Surrogate-model predictions

Formula  Theory  Remark  Work of separation [J/m²]
tetragonal TiAlN2(001) [rock salt (100)] on a hexagonal LaSeF(10-14) substrate  surrogate r2SCAN+rVV10  this method failed a lab check: work of separation  1.21
Ccce AuSn4(010) on P42/ncm AuI(001)  surrogate r2SCAN+rVV10  this method failed a lab check: work of separation  0.23
cubic KBr(110) on a tetragonal InGaSb2(100) [zincblende (110)] substrate  surrogate r2SCAN+rVV10  -  0.5
cubic AuZn(110) on a MgCu2-type HfMo2(100) substrate  surrogate r2SCAN+rVV10  -  3.77